Learned estimates of DFT results

At the ML-r²SCAN+rVV10 with HSE06 band edges level, the tetragonal RbN3(100)/orthorhombic DyCl3(010) heterointerface (remark: 4f levels left out) shows a valence-band edge of RbN3 above that of DyCl3 of 2.33 eV.
At the ML-r²SCAN+rVV10 with HSE06 band edges level, the tetragonal XeF2(211)/monoclinic As2Se3(010) heterointerface shows a valence-band edge of XeF2 above that of As2Se3 of -2.57 eV.
According to ML-r²SCAN+rVV10 with HSE06 band edges, the SiC(110) (F-43m)/rhombohedral Bi2Te2S(0001) heterointerface has a valence-band edge of SiC above that of Bi2Te2S of -0.59 eV.
At the ML-r²SCAN+rVV10 with HSE06 band edges level, Pm-3m K3OI(100) on I-42d CuInSe2(110) shows a valence-band edge of K3OI above that of CuInSe2 of -0.29 eV.